Properties predicted by machine learning for real and hypothetical materials (not first-principles results):

Ni2Si contact to AlGaN2 (10-10) by ML-r2SCAN with HSE06 band edges (remark: this method failed a lab check) -> electron Schottky barrier 1.79 eV
Ni2B contact to 3C-SiC (110) by ML-r2SCAN with HSE06 band edges (remark: this method failed a lab check) -> electron Schottky barrier 0.62 eV
LaGe contact to diamond (001) by ML-r2SCAN with HSE06 band edges (remark: this method failed a lab check) -> electron Schottky barrier 4.24 eV
ZrGa on ZnSe(001) by ML-r2SCAN with HSE06 band edges (remark: this method failed a lab check) -> electron Schottky barrier 1.04 eV
VNi3 contact to Si (111) by ML-r2SCAN with HSE06 band edges (remark: this method failed a lab check) -> electron Schottky barrier 0.57 eV
TiIr3 contact to GaN (000-1) by ML-r2SCAN with HSE06 band edges (remark: this method failed a lab check) -> electron Schottky barrier 1.37 eV
TiB contact to ZnSe (110) by ML-r2SCAN with HSE06 band edges (remark: this method failed a lab check) -> electron Schottky barrier 0.61 eV
ScRh3 contact to Ge (111) by ML-r2SCAN with HSE06 band edges (remark: this method failed a lab check) -> electron Schottky barrier 0.58 eV